Approximate values from a learned model for known or invented materials (not simulated directly).

When V_Ba migration in W₂Mn₂LaBa₃O₁₂ (space group No. 4) (ion charge: 2, path: the easiest) is calculated with ML-r²SCAN+U on a learned potential's paths, the migration barrier Em is 2.51 eV.

We ran ML-HSE06 on a learned potential's paths on Cu migration by the vacancy mechanism in La2ScCu3Sb4 (space group I-42d) (charge: 3, path: the easiest) and found that its migration barrier Em is 0.92 eV.

We ran ML-r²SCAN on a learned potential's paths on V_Ir migration in IrMo₃B₃ (space group No. 63) (path: the easiest) and found that its migration barrier Em is 3.01 eV.

When Vac_N migration in VHfN₂ (space group No. 123) (path: the easiest) is calculated with ML-r²SCAN on a learned potential's paths, the migration barrier Em is 2.50 eV.

We ran ML-r²SCAN+rVV10 on a learned potential's paths on V_S migration in Zn₃₂S₃₁ (space group No. 215) (ion charge: 2, path: the easiest) and found that its migration barrier Em is 1.83 eV.

When V_Al migration in Al₂MnTi₆ (space group No. 189) (path: the easiest) is calculated with ML-r²SCAN on a learned potential's paths, the migration barrier Em is 1.24 eV.

We ran ML-r²SCAN on a learned potential's paths on Cd diffusing interstitially in MoCd₃N₄ (space group No. 31) (ion charge: 2, path: the easiest) and found that its migration barrier Em is 0.22 eV.

When V_Zn migration in HgCd₂Zn₃Te₆ (space group No. 146) (ion charge: 2, path: the easiest) is calculated with ML-HSE06 on a learned potential's paths, the migration barrier Em is 1.24 eV.

We ran ML-r²SCAN+rVV10 on a learned potential's paths on Al migration by the vacancy mechanism in Al2PAs (space group P-4m2) (charge: 3, path: the easiest) and found that its migration barrier Em is 1.60 eV.

When Cu diffusing interstitially in Cu₇Pt (space group No. 225) (path: the easiest) is calculated with ML-r²SCAN on a learned potential's paths, the migration barrier Em is 0.17 eV.

We ran ML-r²SCAN+U on a learned potential's paths on Zn migration by the vacancy mechanism in Mn4Zn7CdSb8O32 (space group P-1) (charge: 2, path: the easiest) and found that its migration barrier Em is 1.43 eV.

We ran ML-r²SCAN on a learned potential's paths on Si diffusing interstitially in CuCo₇Si₁₆ (space group No. 225) (path: the easiest) and found that its migration barrier Em is 1.83 eV.

When V_Mg migration in CoMgB₄ (space group No. 65) (path: the easiest) is calculated with ML-r²SCAN on a learned potential's paths, the migration barrier Em is 1.31 eV.

When Pt diffusing interstitially in Bi₂PtBa₂ (space group No. 12) (path: the easiest) is calculated with ML-r²SCAN on a learned potential's paths, the migration barrier Em is 0.78 eV.

We ran ML-HSE06 on a learned potential's paths on As migration by the vacancy mechanism in LiMoAsS (space group P63mc) (charge: 3, path: the easiest) and found that its migration barrier Em is 1.31 eV.

When Ga diffusing interstitially in Ga₉InNa₉Sb₁₂P (space group No. 2) (ion charge: 2, path: the easiest) is calculated with ML-HSE06 on a learned potential's paths, the migration barrier Em is 0.51 eV.

We ran ML-r²SCAN on a learned potential's paths on V_O migration in HfPbO₃ (space group No. 99) (ion charge: -2, path: the easiest) and found that its migration barrier Em is 0.57 eV.

When V_Sr migration in SrZn₂O₇Te₂ (space group No. 5) (ion charge: 1, path: the easiest) is calculated with ML-r²SCAN on a learned potential's paths, the migration barrier Em is 1.82 eV.

We ran ML-HSE06 on a learned potential's paths on Se migration by the vacancy mechanism in K2CdIn3GeSb3Se13 (space group P21/c) (charge: -2, path: the easiest) and found that its migration barrier Em is 0.92 eV.

When K diffusing interstitially in CdK₂SiTe₄ (space group No. 121) (ion charge: 1, path: the easiest) is calculated with ML-r²SCAN+rVV10 on a learned potential's paths, the migration barrier Em is 0.25 eV.

When Vac_Te migration in V₂InTe₄ (space group No. 10) (path: the easiest) is calculated with ML-r²SCAN+rVV10 on a learned potential's paths, the migration barrier Em is 0.83 eV.

When O migration by the vacancy mechanism in MnO2 (space group P21/c) (charge: -2, path: the easiest) is calculated with ML-r²SCAN+U on a learned potential's paths, the migration barrier Em is 1.33 eV.

When Y migration by the vacancy mechanism in CsY2BiO6 (space group R-3) (charge: 2, path: the easiest) is calculated with ML-HSE06 on a learned potential's paths, the migration barrier Em is 2.04 eV.

When La migration by the interstitial mechanism in La3Zn2Sn (space group Cmmm) (path: the easiest) is calculated with ML-r²SCAN on a learned potential's paths, the migration barrier Em is 0.31 eV.

We ran ML-r²SCAN on a learned potential's paths on V_Sr migration in TiSrO₃ (space group No. 99) (ion charge: 2, path: the easiest) and found that its migration barrier Em is 4.05 eV.

When V_O migration in Mn₃Ra₄O₁₀ (space group No. 64) (ion charge: -2, path: the easiest) is calculated with ML-HSE06 on a learned potential's paths, the migration barrier Em is 0.63 eV.

When Mg diffusing interstitially in ordered Mg₀.₅Zn₀.₅Te (space group No. 160) (ion charge: 2, path: the easiest) is calculated with ML-r²SCAN+rVV10 on a learned potential's paths, the migration barrier Em is 0.56 eV.

When V_Se migration in HgSr₂Se₃ (space group No. 9) (ion charge: 1, path: the easiest) is calculated with ML-r²SCAN+rVV10 on a learned potential's paths, the migration barrier Em is 0.65 eV.

When V_Ta migration in W₅Ta₁₁ (space group No. 221) (path: the easiest) is calculated with ML-r²SCAN on a learned potential's paths, the migration barrier Em is 1.24 eV.

When V_Be migration in BeCN₂ (space group No. 166) (ion charge: 2, path: the easiest) is calculated with ML-HSE06 on a learned potential's paths, the migration barrier Em is 1.14 eV.

We ran ML-r²SCAN on a learned potential's paths on Sc migration by the interstitial mechanism in YScS3 (space group R3c) (charge: 3, path: the easiest) and found that its migration barrier Em is 1.81 eV.

We ran ML-r²SCAN on a learned potential's paths on Te migration by the interstitial mechanism in TiTe7Se8O32 (space group P1) (charge: 1, path: the easiest) and found that its migration barrier Em is 0.66 eV.